Crystal & Method & Remark & Predicted Tauc gap [eV] \\
\hline
Si-Ca-P-O glass (cation ratio Si:Ca:P = 58:28:14) & ML-r2SCAN with HSE06's shift & a learned potential made the glass; this method failed a lab check & 6.9 \\
Hf₁₉.₁Al₉.₂Zr₈.₈Si₂.₈O₃₀.₁N₃₀.₁ glass & ML-r2SCAN with HSE06's shift & a learned potential made the glass; this method failed a lab check & 3.4 \\
Te-Se-Ge-Ga glass (21 at.% Se, 10 at.% Ge and 7 at.% Ga, balance Te) & ML-r2SCAN with HSE06's shift & a learned potential made the glass; this method failed a lab check & 0.7 \\
Ti-Al-Hf-O glass (cation ratio Ti:Al:Hf = 57:24:19) & ML-r2SCAN with HSE06's shift & a learned potential made the glass; this method failed a lab check & 4.2 \\
Se-Na-S glass (26 at.% Na and 12 at.% S, balance Se) & ML-r2SCAN with HSE06's shift & a learned potential made the glass; this method failed a lab check & 1.6 \\
Al₂₈.₆Si₁₂.₉O₃₈N₂₀.₅ glass & ML-r2SCAN with HSE06's shift & a learned potential made the glass; this method failed a lab check & 5.0 \\
Sn-B-Ga-O glass (cation ratio Sn:B:Ga = 45:34:21) & ML-r2SCAN with HSE06's shift & a learned potential made the glass; this method failed a lab check & 3.2 \\
amorphous Ta53P25Co22 oxide & ML-r2SCAN with HSE06's shift & a learned potential made the glass; this method failed a lab check & 4.7 \\
Mg-Si-O glass (cation ratio Mg:Si = 52:48) & ML-r2SCAN with HSE06's shift & a learned potential made the glass; this method failed a lab check & 5.8 \\
Hf-Zr-Al-Ta-O glass (cation ratio Hf:Zr:Al:Ta = 68:18:10:4) & ML-r2SCAN with HSE06's shift & a learned potential made the glass; this method failed a lab check & 5.2 \\
Al₃₁.₆Hf₁₁.₇O₂₈.₃N₂₈.₃ glass & ML-r2SCAN with HSE06's shift & a learned potential made the glass; this method failed a lab check & 4.0 \\
Al-Zr-Ti-O glass (cation ratio Al:Zr:Ti = 70:21:9) & ML-r2SCAN with HSE06's shift & a learned potential made the glass; this method failed a lab check & 4.4 \\
amorphous Co71Ti29 oxide & ML-r2SCAN with HSE06's shift & a learned potential made the glass; this method failed a lab check & 3.8 \\
Hf₁₉.₃Al₁₃.₄Y₆.₇O₄₄.₂N₁₆.₄ glass & ML-r2SCAN with HSE06's shift & a learned potential made the glass; this method failed a lab check & 4.0 \\
Se-P glass (21 at.% P, balance Se) & ML-r2SCAN with HSE06's shift & a learned potential made the glass; this method failed a lab check & 1.6 \\
Te-P-Ge-Mg glass (20 at.% P, 16 at.% Ge and 9 at.% Mg, balance Te) & ML-r2SCAN with HSE06's shift & a learned potential made the glass; this method failed a lab check & 0.7 \\
(Si₀.₈Hf₀.₁₄Ge₀.₀₆)O₂ glass & ML-r2SCAN with HSE06's shift & a learned potential made the glass; this method failed a lab check & 6.4 \\
amorphous Ga48B28Fe24 oxide & ML-r2SCAN with HSE06's shift & a learned potential made the glass; this method failed a lab check & 4.2 \\
(In₀.₅₇Al₀.₄₃)₂O₃ glass & ML-r2SCAN with HSE06's shift & a learned potential made the glass; this method failed a lab check & 2.9 \\
Hf-Ca-Si-Ta-O glass (cation ratio Hf:Ca:Si:Ta = 44:36:12:8) & ML-r2SCAN with HSE06's shift & a learned potential made the glass; this method failed a lab check & 5.5 \\
amorphous W89Y11 oxynitride with 67% N & ML-r2SCAN with HSE06's shift & a learned potential made the glass; this method failed a lab check & 2.8 \\
non-crystalline Sr-Ga-Zr (14 at.% Ga and 3 at.% Zr, balance Sr) & ML-r2SCAN with HSE06's shift & a learned potential made the glass; this method failed a lab check & 1.9 \\
Si-Ti-Ca-O glass (cation ratio Si:Ti:Ca = 71:18:11) & ML-r2SCAN with HSE06's shift & a learned potential made the glass; this method failed a lab check & 4.8 \\
Al-Ta-Zr-O glass (cation ratio Al:Ta:Zr = 42:40:18) & ML-r2SCAN with HSE06's shift & a learned potential made the glass; this method failed a lab check & 4.9 \\
Ga-Ta-O glass (cation ratio Ga:Ta = 73:27) & ML-r2SCAN with HSE06's shift & a learned potential made the glass; this method failed a lab check & 4.6 \\
B-Ge-Si-O glass (cation ratio B:Ge:Si = 60:34:6) & ML-r2SCAN with HSE06's shift & a learned potential made the glass; this method failed a lab check & 6.1 \\
Se-Ge-As glass (24 at.% Ge and 17 at.% As, balance Se) & ML-r2SCAN with HSE06's shift & a learned potential made the glass; this method failed a lab check & 1.5 \\
amorphous Ge42Si38Te20 & ML-r2SCAN with HSE06's shift & a learned potential made the glass; this method failed a lab check & 0.6 \\
Se-Zr-S glass (40 at.% Zr and 7 at.% S, balance Se) & ML-r2SCAN with HSE06's shift & a learned potential made the glass; this method failed a lab check & 2.2 \\
Hf-Si-La-O glass (cation ratio Hf:Si:La = 48:28:24) & ML-r2SCAN with HSE06's shift & a learned potential made the glass; this method failed a lab check & 5.8 \\
amorphous Hf44Si34Zr13Sr9 oxide & ML-r2SCAN with HSE06's shift & a learned potential made the glass; this method failed a lab check & 5.7 \\
Zr-Si-Al-Ti-O glass (cation ratio Zr:Si:Al:Ti = 40:28:20:12) & ML-r2SCAN with HSE06's shift & a learned potential made the glass; this method failed a lab check & 4.6 \\